Machine-learning estimates, not calculations

| Crystal | Method | Remark | Work of separation [J/m²] |
|---|---|---|---|
| WSi₂ (001) [I4/mmm]/Ti₃AlC (100) [Pm3̄m] junction | ML-estimated r²SCAN+rVV10 | - | 3.64 |
| HoHg (110) [Pm3̄m]/Si (100) [Fd3̄m] junction | ML-estimated r²SCAN+rVV10 | this method failed a lab check: work of separation | 2.35 |
| Pd₃Sn (111) [Pm3̄m]/Ag₂SO₄ (001) [Fddd] junction | ML-estimated r²SCAN+rVV10 | this method failed a lab check: work of separation | 1.17 |
| ScPt (110) [Pm3̄m]/AlP (100) [F4̄3m] junction | ML-estimated r²SCAN+rVV10 | this method failed a lab check: work of separation | 1.98 |
| P63/mmc Nd(0001) on P3121 GaAsO4(0001) | ML-estimated r²SCAN+rVV10 | this method failed a lab check: work of separation | 3.41 |
| P42/mnm V8N(110) on F-43m AlSb(100) | ML-estimated r²SCAN+rVV10 | this method failed a lab check: work of separation | 2.98 |
| I41md NbAs(001) on I-42d CuPN2(110) | ML-estimated r²SCAN+rVV10 | this method failed a lab check: work of separation | 3.48 |
| TiSi₂ (111) [Fddd]/La₂BiO₂ (103) [I4/mmm] junction | ML-estimated r²SCAN+rVV10 | - | 1.11 |
| LaPd₃ (111) [Pm3̄m]/NbN (101̄2) [P6̄m2] junction | ML-estimated r²SCAN+rVV10 | - | 3.06 |
| Co₂Si (001) [Pnma]/ZrSiS (001) [P4/nmm] junction | ML-estimated r²SCAN+rVV10 | - | 1.51 |
| Nb₃Te (111) [Pm3̄n]/V₂AlC (0001) [P6₃/mmc] junction | ML-estimated r²SCAN+rVV10 | - | 4.18 |
| SrNbO₃ (100) [Pnma]/Ca₃WO₆ (010) [P2₁/c] junction | ML-estimated r²SCAN+rVV10 | this method failed a lab check: work of separation | 2.8 |
| Si (100) [Fd3̄m]/BaMoO₄ (001) [I4₁/a] junction | ML-estimated r²SCAN+rVV10 | - | 1.11 |
| Cr (111) [Im3̄m]/TiSi (001) [Pnma] junction | ML-estimated r²SCAN+rVV10 | - | 3.19 |
| SiGe (110) [F4̄3m]/CuInS₂ (103) [I4̄2d] junction | ML-estimated r²SCAN+rVV10 | - | 1.72 |
| NdMg₂ (111) [Fd3̄m]/TiIr₃ (111) [Pm3̄m] junction | ML-estimated r²SCAN+rVV10 | - | 3.4 |
| TaN-ended ε-TaN-type TaN (112̄1) with a Cd (0001) overlayer | ML-estimated r²SCAN+rVV10 | this method has passed no lab check, and failed one on pairs that react | 1.71 |
| P-3m1 MgAl2C2(0001) on Fddd Ag2SO4(001) | ML-estimated r²SCAN+rVV10 | - | 1.74 |
| YAg (100) [Pm3̄m]/Fe (110) [Im3̄m] junction | ML-estimated r²SCAN+rVV10 | - | 3.56 |
| Fm-3m InTe(110) on P4/mmm CoPt(001) | ML-estimated r²SCAN+rVV10 | - | 2.57 |
| Zr₃Te (110) [I4̄]/MgAu (110) [Pm3̄m] junction | ML-estimated r²SCAN+rVV10 | - | 2.73 |
| MgCO₃ (101̄4) with an In (101) overlayer | ML-estimated r²SCAN+rVV10 | this method failed a lab check: a work of adhesion's change between two substrates | 0.33 |
| Ni₃Si (100) [Pm3̄m]/AgYTe₂ (001) [P4̄2₁m] junction | ML-estimated r²SCAN+rVV10 | this method failed a lab check: work of separation | 2.13 |
| Pm-3m ScRh3(110) on Fm-3m K2O(111) | ML-estimated r²SCAN+rVV10 | this method failed a lab check: work of separation | 1.08 |